Estimated by a model fitted to DFT

| crystal | symmetry | case | method | result |
|---|---|---|---|---|
| monoclinic ZrO2 | - | Al_Zr-As_O complex | surrogate HSE06 | binding energy (positive if they attract) (Al_Zr(-1) + As_O(+3) → Al_Zr–As_O(+2)) 2.89 eV |
| diamond cubic Si | Fd-3m | first-neighbour pair formed by a single Te atom replacing Si and the Pd_Si substitutional defect | surrogate HSE06 | binding energy (positive if they attract) (Pd_Si(-1) + Te_Si(+1) → Pd_Si–Te_Si(0)) 1.5 eV |
| 2H-WS2 | P63/mmc | one Li atom in an interstitial position with one Sn atom in place of a host W atom as its nearest neighbour | ML-estimated HSE06 | binding energy for E_F pinned at the valence band's top 0.27 eV |
| fluorite CaF2 | - | nearest-neighbour pair of the Sc-on-Ca substitution and the H_i defect | ML-estimated HSE06 | stabilization energy of the pair in Sc_Ca(+1) + H_i(-1) → Sc_Ca–H_i(0) 1.45 eV |
| bromellite (BeO) | - | C_O-Sc_Be complex | ML-HSE06 | energy released by the reaction C_O(+1) + Sc_Be(+1) → C_O–Sc_Be(+2) 0.32 eV |
| 4H-SiC | - | Cl-on-C substitution and Se on the C sublattice on neighbouring sites | ML-HSE06 | binding energy (Fermi level at the valence band's top) -2.31 eV |
| cubic GaSb | - | nearest-neighbour configuration of a single O interstitial and one Co atom in an interstitial position | ML-HSE06 | neutral complex dissociation energy 0.23 eV |
| bixbyite In2O3 | - | Cu_i interstitial beside N substituting for O | ML-predicted HSE06 | binding energy (positive if they attract) (N_O(+2) + Cu_i(+2) → N_O–Cu_i(+4)) -0.86 eV |
| monoclinic HfO2 | P21/c | interstitial Be directly beside P at a site normally held by Hf | ML-HSE06 | fixed-charge binding energy for P_Hf(-1) + Be_i(+2) → P_Hf–Be_i(+1) 2.12 eV |
| hafnon, HfSiO4 | - | nearest-neighbor pair of substitutional P on the Si sublattice and a Fe_Hf substitution | ML-HSE06 | Fermi-level-dependent binding energy at mid-gap 0.49 eV |
| C | Fd-3m | substitutional phosphorus on the carbon sublattice paired with interstitial nitrogen | ML-estimated HSE06 | defect-pair binding energy for P_C(0) + N_i(-1) → P_C–N_i(-1) 1.56 eV |
| InGaZnO4 | P2/m | Be on Zn's site next to Li on In's site, an ordered alloy | estimated HSE06 | binding energy (positive if they attract) (Be_Zn(+1) + Li_In(0) → Be_Zn–Li_In(+1)) 0.42 eV |